film of tetragonal SnF4 (001) on cubic Mg3NF3 (100); ML-r²SCAN+rVV10 (remark: this method failed a lab check); work of separation W_sep 0.7 J/m^2
film of cubic DyH2 (110) on cubic YPt3 (111); ML-r²SCAN+rVV10 (remark: this method failed a lab check); work of separation W_sep 2.6 J/m^2
R-3m Bi4Se3(0001) on Fm-3m Cu(110), fit 4; ML-r²SCAN+rVV10 (remark: this method failed a lab check); work of separation W_sep 1.4 J/m^2
film of tetragonal Th2N2Te (101) on tetragonal PbClF (001); ML-r²SCAN+rVV10 (remark: this method failed a lab check); work of separation W_sep 0.4 J/m^2
Pnma PtGe(001) on R-3m RbLaSe2(10-14); ML-r²SCAN+rVV10 (remark: this method failed a lab check); work of separation W_sep 0.8 J/m^2
Cmcm ZrGe2(001) on Fd-3m CoAl2O4(110), fit 2; ML-r²SCAN+rVV10 (remark: this method failed a lab check); work of separation W_sep 1.3 J/m^2
film of hexagonal NiSb (0001) on cubic NbRuSb (110); ML-r²SCAN+rVV10 (remark: this method failed a lab check); work of separation W_sep 3.2 J/m^2
film of tetragonal FePt (001) on tetragonal TiAlN2 (001) [rock salt (100)]; ML-r²SCAN+rVV10 (remark: this method failed a lab check); work of separation W_sep 3.3 J/m^2
film of rhombohedral Ni3Se2 (10-11) on orthorhombic ScAlN2 (010) [wurtzite (10-10)], fit 3; ML-r²SCAN+rVV10 (remark: this method failed a lab check); work of separation W_sep 1.5 J/m^2
film of orthorhombic Sn2S3 (101) on hexagonal WC (11-20); ML-r²SCAN+rVV10 (remark: this method failed a lab check); work of separation W_sep 1.9 J/m^2
film of cubic CoCr2O4 (100) on rhombohedral RbLaO2 (10-14); ML-r²SCAN+rVV10 (remark: this method failed a lab check); work of separation W_sep 1.4 J/m^2
film of MoSi2-type OsAl2 (001) on cubic K2SnCl6 (100); ML-r²SCAN+rVV10 (remark: this method failed a lab check); work of separation W_sep 0.5 J/m^2